ML-HSE06+SOC gives the Ga0.875Al0.125P/AlP heterojunction, strained to GaAs (001) (remark: this method failed a lab check) a valence band step from AlP to Al0.125Ga0.875P of 0.54 eV.

ML-HSE06+SOC gives the Ga0.8125Al0.1875As/In0.0625Al0.1875Ga0.75As0.375P0.625 heterojunction, strained to GaAs (001) (remark: this method failed a lab check) a valence band step from In0.0625Al0.1875Ga0.75As0.375P0.625 to Al0.1875Ga0.8125As of 0.19 eV.

ML-HSE06+SOC gives the Al0.5In0.5P/Ga0.3125Al0.6875As heterojunction, strained to In0.25Ga0.75As (001) (remark: this method failed a lab check) a valence band step from Al0.6875Ga0.3125As to In0.5Al0.5P of -0.39 eV.

ML-HSE06+SOC gives the InP0.25As0.75/GaP heterojunction, strained to InP (001) (remark: this method failed a lab check) a valence band step from GaP to InAs0.75P0.25 of 0.09 eV.

ML-HSE06+SOC predicts that the Cd0.8125Zn0.1875Te/Mg0.0625Cd0.9375Te heterojunction, strained to Zn0.5Cd0.5Te (001) (remark: this method failed a lab check) has a valence band step from Cd0.9375Mg0.0625Te to Zn0.1875Cd0.8125Te of 0.01 eV.

ML-HSE06+SOC predicts that Al0.8125Ga0.1875P/Al0.75Ga0.25P on GaAs(001) (remark: this method failed a lab check) has a valence band step from Al0.75Ga0.25P to Al0.8125Ga0.1875P of -0.04 eV.

ML-HSE06+SOC gives the Ga0.0625In0.9375As/Ga0.6875In0.3125As heterojunction, strained to In0.6875Al0.3125P (110) (remark: this method failed a lab check) a valence band step from In0.3125Ga0.6875As to In0.9375Ga0.0625As of 0.27 eV.

ML-HSE06+SOC gives the ZnTe0.3125S0.6875/In0.3125Ga0.6875As0.75Sb0.25 heterojunction, strained to GaAs (110) (remark: this method failed a lab check) a valence band step from In0.3125Ga0.6875As0.75Sb0.25 to ZnS0.6875Te0.3125 of -1.13 eV.

ML-HSE06+SOC predicts that the Ge/Ge0.28125Si0.71875 heterojunction, strained to Si0.5Ge0.5 (001) (remark: this method failed a lab check) has a valence band step from Si0.71875Ge0.28125 to Ge of 0.66 eV.

ML-HSE06+SOC gives the Ge0.28125Si0.71875/Ge0.6875Si0.3125 heterojunction, strained to Si0.25Ge0.75 (001) (remark: this method failed a lab check) a valence band step from Si0.3125Ge0.6875 to Si0.71875Ge0.28125 of -0.22 eV.

ML-HSE06+SOC predicts that GaAs/In0.3125Ga0.6875As on Al0.0625Ga0.9375As(110) (remark: this method failed a lab check) has a valence band step from In0.3125Ga0.6875As to GaAs of -0.18 eV.

ML-HSE06+SOC gives the Hg0.125Cd0.6875Mg0.1875Te/CdTe0.4375Se0.5625 heterojunction, strained to CdTe (001) (remark: this method failed a lab check) a valence band step from CdSe0.5625Te0.4375 to Hg0.125Cd0.6875Mg0.1875Te of 0.13 eV.

ML-HSE06+SOC gives the InP0.6875As0.3125/Ga0.6875In0.3125As heterojunction, strained to In0.8125Al0.1875As (001) (remark: this method failed a lab check) a valence band step from In0.3125Ga0.6875As to InAs0.3125P0.6875 of -0.40 eV.

ML-HSE06+SOC predicts that the Si/Ge0.9375Si0.0625 heterojunction, strained to Si0.875Ge0.125 (001) (remark: this method failed a lab check) has a valence band step from Si0.0625Ge0.9375 to Si of -0.93 eV.

ML-HSE06+SOC predicts that the Mg0.625Zn0.375S/Al0.875Ga0.125As0.9375P0.0625 heterojunction, strained to GaAs (110) (remark: this method failed a lab check) has a valence band step from Al0.875Ga0.125As0.9375P0.0625 to Zn0.375Mg0.625S of -1.84 eV.

ML-HSE06+SOC predicts that the HgSe/Mg0.3125Zn0.6875Se heterojunction, strained to GaAs (001) (remark: this method failed a lab check) has a valence band step from Zn0.6875Mg0.3125Se to HgSe of 0.91 eV.

ML-HSE06+SOC predicts that GaAs0.1875Sb0.8125/Al0.5Ga0.5As0.25Sb0.75 on GaSb(001) (remark: this method failed a lab check) has a valence band step from Al0.5Ga0.5As0.25Sb0.75 to GaAs0.1875Sb0.8125 of 0.25 eV.

ML-HSE06+SOC predicts that In0.8125Al0.1875As0.5P0.5/Ge0.96875Sn0.03125 on In0.25Al0.75As(001) (remark: this method failed a lab check) has a valence band step from Ge0.96875Sn0.03125 to In0.8125Al0.1875As0.5P0.5 of -0.80 eV.

ML-HSE06+SOC gives the Ga0.3125In0.6875P/Ge0.6875Si0.3125 heterojunction, strained to Si0.28125Ge0.71875 (001) (remark: this method failed a lab check) a valence band step from Si0.3125Ge0.6875 to In0.6875Ga0.3125P of -0.59 eV.

ML-HSE06+SOC predicts that InAs0.9375P0.0625/In0.6875Ga0.3125As on InP(001) (remark: this method failed a lab check) has a valence band step from In0.6875Ga0.3125As to InAs0.9375P0.0625 of 0.07 eV.

ML-HSE06+SOC predicts that Hg0.125Zn0.875S0.3125Se0.6875/In0.0625Al0.4375Ga0.5As0.3125P0.6875 on Al0.3125Ga0.6875As(001) (remark: this method failed a lab check) has a valence band step from In0.0625Al0.4375Ga0.5As0.3125P0.6875 to Hg0.125Zn0.875S0.3125Se0.6875 of -0.46 eV.

ML-HSE06+SOC predicts that the InSb/Al0.4375In0.5625Sb heterojunction, strained to GaSb (001) (remark: this method failed a lab check) has a valence band step from In0.5625Al0.4375Sb to InSb of 0.32 eV.

ML-HSE06+SOC predicts that the Mg0.8125Hg0.1875S/Zn0.9375Hg0.0625Se heterojunction, strained to Hg0.125Mg0.875S (001) (remark: this method failed a lab check) has a valence band step from Hg0.0625Zn0.9375Se to Hg0.1875Mg0.8125S of -1.16 eV.

ML-HSE06+SOC predicts that the Ga0.75Al0.25As/AlP heterojunction, strained to GaAs (110) (remark: this method failed a lab check) has a valence band step from AlP to Al0.25Ga0.75As of 0.80 eV.

ML-HSE06+SOC predicts that the GaP0.125As0.875/Al0.6875In0.3125P heterojunction, strained to GaAs (110) (remark: this method failed a lab check) has a valence band step from In0.3125Al0.6875P to GaAs0.875P0.125 of 0.77 eV.

ML-HSE06+SOC gives In0.4375Al0.5625As0.375Sb0.625/Al0.1875Ga0.8125As0.0625Sb0.9375 on InP(001) (remark: this method failed a lab check) a valence band step from Al0.1875Ga0.8125As0.0625Sb0.9375 to In0.4375Al0.5625As0.375Sb0.625 of -0.31 eV.

ML-HSE06+SOC gives the AlAs/Ga0.4375In0.5625As heterojunction, strained to Al0.875Ga0.125As (001) (remark: this method failed a lab check) a valence band step from In0.5625Ga0.4375As to AlAs of -0.77 eV.

ML-HSE06+SOC predicts that the MgSe0.8125S0.1875/Ga0.3125In0.6875P heterojunction, strained to InP (001) (remark: this method failed a lab check) has a valence band step from In0.6875Ga0.3125P to MgS0.1875Se0.8125 of -1.48 eV.

ML-HSE06+SOC gives the Al0.5In0.5P/Ga0.1875Al0.8125As heterojunction, strained to GaAs (001) (remark: this method failed a lab check) a valence band step from Al0.8125Ga0.1875As to In0.5Al0.5P of -0.33 eV.

ML-HSE06+SOC predicts that the In0.3125Ga0.6875As0.75Sb0.25/In0.3125Al0.6875As0.3125Sb0.6875 heterojunction, strained to In0.75Al0.25As (001) (remark: this method failed a lab check) has a valence band step from In0.3125Al0.6875As0.3125Sb0.6875 to In0.3125Ga0.6875As0.75Sb0.25 of -0.03 eV.

ML-HSE06+SOC predicts that InAs/In0.75Al0.25P on GaP0.125Sb0.875(001) (remark: this method failed a lab check) has a valence band step from In0.75Al0.25P to InAs of 0.37 eV.

ML-HSE06+SOC predicts that In0.125Ga0.875As/Al0.5Ga0.5As0.5Sb0.5 on InP(001) (remark: this method failed a lab check) has a valence band step from Al0.5Ga0.5As0.5Sb0.5 to In0.125Ga0.875As of -0.02 eV.